# Predictions of a model fitted to DFT for materials that may not exist (not first-principles results)

Task: estimate the ML-r2SCAN and r2SCAN+rVV10 result for BaAu2SnS4 (space group #20).
Answer: static relative permittivity 12.0

Task: estimate the ML-r²SCAN result for W2Si3As3Se4 (space group #174).
Answer: static relative permittivity 10.2

Task: estimate the ML-PBEsol+U result for MgNiO2 (space group #141).
Answer: static relative permittivity 11.2

Task: estimate the ML-r2SCAN and r2SCAN+rVV10 result for NaSr2SbTe (space group #87).
Answer: static relative permittivity 12.7

Q: What does ML-r2SCAN and r2SCAN+rVV10 give for As2Te2Se (space group #166)?
A: The static relative permittivity is 198.

Task: estimate the ML-r2SCANh result for LiLa3P3RhS11 (space group #33).
Answer: static relative permittivity 12.9

Task: estimate the ML-r2SCAN and r2SCAN+rVV10 result for BaIn2Se4 (space group I422).
Answer: static relative permittivity 10.1

Q: What does ML-r²SCAN give for Cu3NbSe4 (space group I-42m)?
A: The static relative permittivity is 10.6.

Q: What does ML-r²SCAN give for Zn2Ga5BO11 (space group Cm)?
A: The static relative permittivity is 10.8.

Task: estimate the ML-r2SCAN+U and HSE06 result for Er2(SeO3)F2 (space group #62).
Answer: static relative permittivity 10.5

Task: estimate the ML-r²SCAN result for BaC2O2N2 (space group R3c).
Answer: static relative permittivity 8.4

Task: estimate the ML-r2SCAN+rVV10 result for CsLaZnTe3 (space group #63).
Answer: static relative permittivity 11.4

Q: What does ML-r²SCAN give for C14H13NO (space group #7)?
A: The static relative permittivity is 3.76.

Task: estimate the ML-r2SCAN and r2SCAN+rVV10 result for HgThBr6 (space group #51).
Answer: static relative permittivity 11.5

Task: estimate the ML-r2SCAN and r2SCAN+rVV10 result for arsenic sulfoiodide (space group #62).
Answer: static relative permittivity 62.3

Q: What does ML-r2SCAN and r2SCAN+rVV10 give for FeGa2Se4 (space group #111)?
A: The static relative permittivity is 10.1.

Q: What does ML-r2SCAN+U and HSE06 give for PtTa2O6 (space group Pbcn)?
A: The static relative permittivity is 24.4.

Q: What does ML-r2SCAN+U and HSE06 give for Ho2Co(SO4)2(MoO3)2 (space group P-1)?
A: The static relative permittivity is 9.8.

Q: What does ML-r2SCAN and r2SCAN+rVV10 give for Ge10Se3 (space group #204)?
A: The static relative permittivity is 19.4.

Q: What does ML-HSEsol give for Cu2CdSiTe4 (space group #121)?
A: The static relative permittivity is 11.0.

Q: What does ML-r²SCAN give for RbBa3SbPbO8 (space group #160)?
A: The static relative permittivity is 17.3.

Task: estimate the ML-r2SCAN+U, with HSE06's ε∞ result for Li6Mg3CrGe2O12 (space group #6).
Answer: static relative permittivity 6.7

Task: estimate the ML-r2SCAN+rVV10 result for Y3ScTe6 (space group #36).
Answer: static relative permittivity 16.2

Q: What does ML-PBEsol+U give for Ta8FeCu3O24 (space group #60)?
A: The static relative permittivity is 47.4.